Estimates, from a fitted model

Table. ML-estimated highest phonon frequency [cm⁻¹].
Mg0.97Cd0.03Se, 240
HfAuO, 440
NdTbSeO6, 820
Hf6AlC4, 630
S2I2O13, 1300
Cs2CuMn(SiN)6, 1000
BaMn2Hg2Te3S4, 320
Mn0.94Ti1.06O3, 680
SbI2O, 560
TlAgSe5, 250
KAuN2, 1400
Ni2SnGe2S7, 420
In0.1Ga0.9P, 380
YTmSiO5, 1000
NaLiCrO4, 940
Sr2ZrSiO6, 900
KFe(SiO3)2, 1100
Na6Zn3B4O12, 1300
Ca3Ti3Cr2O12, 780
CuBi(PTe3)2 (P-31c, trigonal), 390
ScN5O14, 1800
RuGe0.03Se1.97 (Pa-3, cubic), 290
YbCd3As3, 200
Nd2CdH2O3, 1400